These calculated values have been blurred a little, so none is exact.

Approximate HSE binding energy (positive if they attract) (Fermi level at the conduction band's bottom) for N on C's site next to interstitial C in C (Fd-3m): 5.38 eV.
The binding energy (positive if they attract) (F_O(+1) + v_O(+2) → F_O–v_O(+3)) obtained with approximate HSE for the F-vacancy pair ($\mathrm{F_{O}}$–$\mathrm{V_{O}}$) in anatase titanium dioxide is about 0.16 eV.
The approximate HSE binding energy (positive if they attract) (Fermi level at the conduction band's bottom) for Ga substituting for Si paired with vanadium substituting for Si in 4H-silicon carbide is about -0.40 eV.
We report the approximate HSE binding energy (positive if they attract) (Fermi level at mid-gap) for the vacancy-H pair ($\mathrm{V_{N}}$–$\mathrm{H_{i}}$) in gallium nitride (GaN) (remark: the atom fills the vacancy) as about 0.7 eV.
Based on approximate r²SCAN, the binding energy (positive if they attract) (Si_Hf(0) + v_Hf(-1) → Si_Hf–v_Hf(-1)) for the Si-vacancy pair ($\mathrm{Si_{Hf}}$–$\mathrm{V_{Hf}}$) in HZO (HfZrO$_{4}$) (Pc, monoclinic, ordered arrangement of the alloy atoms) (remark: the host may rearrange around Si_Hf–v_Hf(-1); the host may rearrange around v_Hf(-1); v_Hf can rearrange into a lower defect) is estimated at 0.92 eV.
The binding energy (positive if they attract) (As_Ga(+2) + Zn_Ga(-1) → As_Ga–Zn_Ga(+1)) that approximate r²SCAN assigns to the As-Zn pair ($\mathrm{As_{Ga}}$–$\mathrm{Zn_{Ga}}$) in gallium arsenide (GaAs) is about 0.38 eV.
The binding energy (positive if they attract) (Mg_Ga(-1) + v_P(+3) → Mg_Ga–v_P(+2)) that approximate r²SCAN assigns to Mg on Ga's site next to a vacancy of P in zinc-blende GaP (F-43m) (remark: v_P can rearrange into a lower defect) is about 1.0 eV.
Using approximate HSE, we find that the binding energy (positive if they attract) (Fermi level at mid-gap) for the Mg-N pair ($\mathrm{Mg_{Ga}}$–$\mathrm{N_{P}}$) in gallium phosphide (GaP) is 0.96 eV.
Applied to the Ca-Ti pair ($\mathrm{Ca_{Al}}$–$\mathrm{Ti_{Al}}$) in alpha-alumina (R$\bar{3}$c, rhombohedral), approximate r²SCAN gives the binding energy (positive if they attract) (Ca_Al(+1) + Ti_Al(+1) → Ca_Al–Ti_Al(+2)) as about -0.20 eV.
For the In-vacancy pair ($\mathrm{In_{Ga}}$–$\mathrm{V_{Ga}}$) in gallium nitride (GaN) (remark: In_Ga–v_Ga can rearrange into a lower defect), approximate r²SCAN gives the binding energy (positive if they attract) (In_Ga(0) + v_Ga(0) → In_Ga–v_Ga(0)) as about -0.42 eV.
Within the approximate r²SCAN approximation, the binding energy (positive if they attract) (As_C(+1) + O_C(0) → As_C–O_C(+1)) for the As-O pair ($\mathrm{As_{C}}$–$\mathrm{O_{C}}$) in carbon (C) (Fd$\bar{3}$m, cubic) takes the value 1.1 eV.
Approximate HSE | the F-Y pair ($\mathrm{F_{O}}$–$\mathrm{Y_{Hf}}$) in monoclinic hafnium oxide | binding energy (positive if they attract) (F_O(+1) + Y_Hf(-1) → F_O–Y_Hf(0)) | about 0.6 eV
Method: approximate HSE; property: binding energy (positive if they attract) (Li_Mg(-1) + Na_Mg(-1) → Li_Mg–Na_Mg(-2)); structure: the Li-Na pair ($\mathrm{Li_{Mg}}$–$\mathrm{Na_{Mg}}$) in magnesium oxide (MgO); value: about -0.6 eV.
Approximate r²SCAN binding energy (positive if they attract) (C_N(+1) + Si_Al(+1) → C_N–Si_Al(+2)) for the C-Si pair ($\mathrm{C_{N}}$–$\mathrm{Si_{Al}}$) in aluminum nitride (AlN): about 0.1 eV.
